Properties predicted by machine learning for possibly hypothetical materials (not calculations)

Compound  Functional  Remark  W_sep [J m⁻²]
P63/mmc Sr(0001) on I4/mcm CuAl2(101)  ML-r2SCAN+rVV10  this method failed a lab check  1.8
P63/mmc Ta3AlC2(0001) on P-3m1 SnS2(0001)  ML-r2SCAN+rVV10  this method failed a lab check  3.6
NbN (10-10) (P-6m2)/Ag3AsS4 (010) (Pmn2_1) interface  ML-r2SCAN+rVV10  this method failed a lab check  0.5
Ta2GaC (0001) (P6_3/mmc)/YF3 (010) (Pnma) interface  ML-r2SCAN+rVV10  this method failed a lab check  0.8
MoP (10-11) (P-6m2)/TiIr3 (100) (Pm-3m) interface  ML-r2SCAN+rVV10  this method failed a lab check  5.2
GeAsSe (001) (Pnna)/Rb2PbCl6 (100) (Fm-3m) interface  ML-r2SCAN+rVV10  this method failed a lab check  0.1
Ni3S2 (10-11) (R32)/YGe (111) (Cmcm) interface  ML-r2SCAN+rVV10  this method failed a lab check  1.9
Fm-3m Pt(100) on C2/m ZnV2O6(10-1)  ML-r2SCAN+rVV10  this method failed a lab check  1.1
Cu3TaS4 (100) (P-43m)/NbB (111) (Cmcm) interface  ML-r2SCAN+rVV10  this method failed a lab check  1.6
NbB (001) (Cmcm)/Bi2O2S (110) (Pnnm) interface  ML-r2SCAN+rVV10  this method failed a lab check  2.1
BiTi8O7 (010) (Cmmm)/Ca4P2O (001) (I4/mmm) interface  ML-r2SCAN+rVV10  this method failed a lab check  1.0
NaF (100) (Fm-3m)/AgCoO2 (0001) (P6_3/mmc) interface  ML-r2SCAN+rVV10  this method failed a lab check  0.6
K2O (111) (Fm-3m)/CaZnF4 (112) (I4_1/a) interface  ML-r2SCAN+rVV10  this method failed a lab check  0.5
BaPd (010) (Cmcm)/GdTaO4 (11-1) (P2/c) interface  ML-r2SCAN+rVV10  this method failed a lab check  0.6
As2Te3 (001) (C2/m)/GeAsSe (001) (Pnna) interface  ML-r2SCAN+rVV10  this method failed a lab check  0.2
SrH2 (001) (Pnma)/FeAs2 (101) (Pnnm) interface, coincidence cell 2  ML-r2SCAN+rVV10  this method failed a lab check  1.3
Y5Si3 (10-10) (P6_3/mcm)/W (110) (Im-3m) interface  ML-r2SCAN+rVV10  this method failed a lab check  3.7
HfN (100) (Fm-3m)/InI (010) (Cmcm) interface  ML-r2SCAN+rVV10  this method failed a lab check  0.8
Ta (111) (Im-3m)/LaMg (100) (Pm-3m) interface  ML-r2SCAN+rVV10  this method failed a lab check  2.7
YPt3 (111) (Pm-3m)/Bi2Se3 (0001) (R-3m) interface  ML-r2SCAN+rVV10  this method failed a lab check  1.3
Pt (111) (Fm-3m)/Sr3V2O8 (201) (C2/m) interface  ML-r2SCAN+rVV10  this method failed a lab check  1.0
I4/mmm SnF4(001) on P21/c LaVO4(010)  ML-r2SCAN+rVV10  this method failed a lab check  0.5
Nb3Ge (100) (Pm-3n)/Gd2BiO2 (101) (I4/mmm) interface, coincidence cell 3  ML-r2SCAN+rVV10  this method failed a lab check  2.0
VNi3 (001) (I4/mmm)/LaCuOSe (102) (P4/nmm) interface  ML-r2SCAN+rVV10  this method failed a lab check  2.2
La2Si2O7 (011) (P2_1/c)/BiVO4 (010) (C2/c) interface  ML-r2SCAN+rVV10  this method failed a lab check  0.9
Fd-3m C(110) on Pm-3m BaSnO3(110)  ML-r2SCAN+rVV10  this method failed a lab check  2.2
MgCu2 (100) (Fd-3m)/Ba3P2O8 (0001) (R-3m) interface  ML-r2SCAN+rVV10  this method failed a lab check  0.6
Co2FeAl (100) (Fm-3m)/BeTe (110) (F-43m) interface  ML-r2SCAN+rVV10  this method failed a lab check  1.8
SrGa4 (112) (I4/mmm)/InP (110) (F-43m) interface  ML-r2SCAN+rVV10  this method failed a lab check  1.1
TlF (100) (Pbcm)/Al5C3N (0001) (P6_3/mmc) interface  ML-r2SCAN+rVV10  this method failed a lab check  0.4
P-3m1 Ta2C(01-11) on Pnnm RuAs2(010)  ML-r2SCAN+rVV10  this method failed a lab check  2.5
Cu (110) (Fm-3m)/Bi2Te2S (0001) (R-3m) interface, coincidence cell 2  ML-r2SCAN+rVV10  this method failed a lab check  1.1